compound; functional; remark; ΔVth [V]
stack with Ga oxide between amorphous SiO2 and amorphous HfO2; ML-DFT (r2SCAN); "a learned potential made the glass; this method failed a lab check; the HfO2 is largely crystalline"; 0.134
SiO2/HfO2 (amorphous, oxide dipole layer with Po/Ho = 50/50); ML-DFT (r2SCAN); "a learned potential made the glass; this method failed a lab check; the HfO2 is largely crystalline"; -0.725
SiO2/HfO2 (amorphous, oxide dipole layer with W/Ti = 75/25); ML-DFT (r2SCAN); "a learned potential made the glass; this method failed a lab check; the HfO2 is largely crystalline"; -0.191
amorphous SiO2/HfO2 with an oxide layer of 75% Sr and 25% Li; ML-DFT (r2SCAN); "a learned potential made the glass; this method failed a lab check; the HfO2 is largely crystalline"; -1.135
SiO2/HfO2 (amorphous, oxide dipole layer with Sr/B = 75/25); ML-DFT (r2SCAN); "a learned potential made the glass; this method failed a lab check; the HfO2 is largely crystalline"; -0.986
SiO2/HfO2 (amorphous, oxide dipole layer with Ba/Tb = 75/25); ML-DFT (r2SCAN); "a learned potential made the glass; this method failed a lab check; the HfO2 is largely crystalline"; -1.164
amorphous SiO2/HfO2 with an oxide layer of 50% Cs and 50% Mo; ML-DFT (r2SCAN); "a learned potential made the glass; this method failed a lab check; the HfO2 is largely crystalline"; -1.286
SiO2/HfO2 (amorphous, oxide dipole layer with Ge/Eu = 75/25); ML-DFT (r2SCAN); "a learned potential made the glass; this method failed a lab check; the HfO2 is largely crystalline"; -0.176